| compound | symmetry | case | theory | remark | result |
|---|---|---|---|---|---|
| orthorhombic CrH6NaRb2 | Pbam, No. 55 | - | ML-DFT (r2SCAN) | - | formation energy -0.3 eV per atom |
| LaTa2BiO8 | P21/c | (001) surface, from the bulk band edges | ML-DFT (r2SCAN) | - | ionization energy 6.1 eV |
| (001)-oriented triclinic C14H14N12O6Zn surface | P-1, No. 2 | - | an ML model of the study of adsorption in HSE06 (starting from r²SCAN's structures) | - | adsorption energy of F by HSE06 1.4 eV |
| amorphous Al0.75Si0.25 | - | - | ML-DFT (r2SCAN) | a learned potential made the glass | density 3.5 g/cm³ |
| (30-1)-oriented monoclinic In2Sn3Y2 surface | C2/m, No. 12 | - | ML-DFT (r2SCAN) | - | work function 4.0 eV |
| AlP1−xSbx (x = 0.4375)–AlP heterointerface (substrate: In0.43Ga0.57As(001)) | - | - | ML-HSE06 + spin-orbit coupling | this method failed a lab check | electron barrier from the first layer into the second -0.4 eV |
| (101)-oriented orthorhombic SbSn3Te2 surface | Pnma, No. 62 | - | ML-r²SCAN+rVV10 | - | surface energy 0.4 J/m² |
| (01-11)-oriented trigonal Co3I2Te4 surface | P-3m1, No. 164 | - | an ML model of the study of adsorption in HSE06+D4 (starting from r²SCAN's structures) | - | adsorption energy of N by HSE06+D4 1.7 eV |
| Sr6CeO8 | Fm-3m | - | ML-DFT (r2SCAN) | without LO-TO splitting | highest zone-center phonon 516 cm⁻¹ |
| Li2Mg3TiO6 | C2/m | - | ML-evGW0 | - | estimated band gap 6.2 eV |
| BaxSr1−xTiO3 (x = 0.5)–KTaO3 heterointerface (substrate: PrScO3(001)) | - | - | an ML model of a dielectric-dependent hybrid + spin-orbit coupling | this method failed a lab check | electron barrier from the first layer into the second 0.1 eV |
| VAu2 on Ge(111) | - | - | ML-r²SCAN with HSE06 band edges | this method failed a lab check | electron barrier 0.6 eV |
| Zr3Sn on BAs(001) | - | - | ML-DFT (r2SCAN) | - | interface energy 0.0 J/m² |
| Si channel with an a-Zn0.9Ti0.1O1.1 dielectric | - | - | ML-r²SCAN with hybrid band edges | a learned potential made the glass; this method failed a lab check | electron barrier -0.7 eV |
| triclinic Ge2H6KRb2Si | P1, No. 1 | v_Ge× defect, Ge-rich conditions | ML-r²SCAN+rVV10 | - | formation energy 0.5 eV |
| Yb on β-Ga2O3(001) | - | - | ML-r²SCAN with HSE06 band edges | this method failed a lab check | electron barrier -0.1 eV |